Properties predicted by machine learning for possibly hypothetical materials (not first-principles results).

When the (20-1) CoMnO4 surface (space group C2/m) is calculated with ML-RPBE, the adsorption energy of S by RPBE is 0.97 eV.

When niobium arsenide (001) (I4_1md)/tungsten diselenide (0001) (P6_3/mmc) is calculated with ML-r²SCAN+rVV10 (remark: this method failed a lab check), the work of separation is 1.50 J/m².

When Pnma Ni2Si(100) on Cmc21 HfGeTe4(010) is calculated with ML-r²SCAN+rVV10 with HSE06 band edges (remark: this method failed a lab check), the electron barrier is 0.38 eV.

When Pm6Ti6GeO23 (space group Pm) is calculated with ML-r²SCAN, the static permittivity is 46.2.

We ran ML-r²SCAN on the (1-10) Gd3BiO7 surface (space group P-1) and found that its ionization energy is 5.98 eV.

We ran ML-r²SCAN on non-crystalline Al26Zr11.7O62.3 (remark: a learned potential made the glass) and found that its static dielectric constant is 13.1.

When the (0001) K6Na3AlSb4 surface (space group P6_3/mmc) (from the bulk band edges) is calculated with ML-r²SCAN+rVV10, the ionization energy is 2.65 eV.

We ran ML-r²SCAN on Mn3SnB9Os6Pd4 (space group C2) and found that its bulk modulus is 229 GPa.

We ran ML-r²SCAN on YRh5 in contact with β-Ga2O3(100) and found that its interface energy is -0.57 J/m².

When KF·2H2O (space group Pmc2_1) is calculated with ML-r²SCAN, the predicted band gap is 5.96 eV.

When the Sb impurity in Ag at T = 700 K is calculated with ML-r²SCAN, the free energy of segregation to grain boundaries is -0.16 eV.

When ZrNiPd2 (space group P4/mmm) is calculated with ML-r²SCAN, the phonon-limited resistivity at 300 K is 13.1 μΩ cm.